| compound | space group | theory | lowest of the three principal unscreened plasma energies [eV] |
|---|---|---|---|
| CsS6Se12Sn9 | #164 | ML-r2SCAN+rVV10 | 0.24 |
| Y4Mg3Al2In2Ru | P3m1 | ML-r²SCAN | 2.05 |
| intermetallic Ta2SrAl3 | #194 | ML-r²SCAN | 2.39 |
| CoPd2Te6 | P-31m | ML-r2SCAN+rVV10 | 3.87 |